Estimates for ideal, clean interfaces

## CsCl-type TbZn(100) on top of cubic BP(110)
ML-estimated r2SCAN+rVV10 results
remark: this method failed a lab check: work of separation
work of separation W_sep: 2.99 J/m2

## cubic ZrIr₃(111) on top of rock-salt ThP(100)
ML-estimated r2SCAN+rVV10 results
work of separation W_sep: 3.2 J/m2

## anatase-type TiO₂(101) with an Os(0001) overlayer
ML-estimated r2SCAN+rVV10 results
remark: this method failed a lab check: a work of adhesion's change between two substrates
work of separation W_sep: 1.23 J/m2

## rhombohedral MgTiO₃(0001) on top of hexagonal AcCl₃(101̄0)
ML-estimated r2SCAN+rVV10 results
work of separation W_sep: 0.45 J/m2